Estimates, from a fitted model

Columns: ML-estimated θ_D [kelvins]; ML-estimated thermal conductivity [W/(m K)]
V5In2Al: 354 5.1
NaTaTi: 222 19.4
K4Sm3BiSe7: 203 0.85
NiTe2P: 213 9.7
NbFePr: 209 5.1
ZrB2Ru3: 469 21.6
Gd2InAgTe5: 173 0.68
YNi2PGe: 398 24.5